README: all listed values are machine-learned estimates of what the stated method would give and should not be cited as calculations or measurements. Some random noise has been added.

For reference, the ML-estimated r2SCAN+rVV10 separation energy per unit area (after relaxation, impurity kept on the side that minimizes the energy) for Fe(110) bonded to Zr-ended aluminium diboride-type ZrB2(0001) with F at 3.8 atoms per nm² in between (remark: this method has passed no lab check, and failed one on pairs that react) is about 2.7 J/m².
Estimated neutral-pair binding energy for the Be_Al substitutional defect and Zn at an interstitial site in adjacent positions in the α-Al2O3 lattice (ML-estimated HSE06): 7.4 eV.
We report the ML-estimated HSE06 pairwise binding energy for Al at an interstitial site with substitutional Pd on the Si site as its nearest neighbour in SiGe (F-43m) (remark: all defects neutral) as 2.6 eV.
This section concerns Ru at an interstitial site next to one Zr atom in an interstitial position in bixbyite Y2O3, whose neutral-pair binding energy (positive when the pair is more stable than its separate neutral parts) in ML-estimated HSE06 is 2.66 eV.
According to ML-estimated r2SCAN+rVV10, the work of separation (relaxed separated slabs minus the joined interface, per unit area, with the impurity on its preferred side) for an overlayer of Pd(111) on Ti-ended aluminium diboride-type TiB2(0001) with 12.6 atoms/nm² of C at the buried interface (remark: this method has passed no lab check, and failed one on pairs that react) equals about 3.10 J/m².
Applied to the Ti interstitial at the RhSi (FeSi type)/Ge(110) interface (remark: an idealized interface), ML-estimated r2SCAN gives the solute segregation energy (energy with the dopant at its preferred interface site less that with it in the semiconductor) as -2.73 eV.
If you need the interstitial trapping energy for the Zr interstitial held at a vacancy with one In on neighbouring lattice sites in Ge (Fd-3m) (remark: all defects neutral), ML-estimated HSE06 gives 2.8 eV.
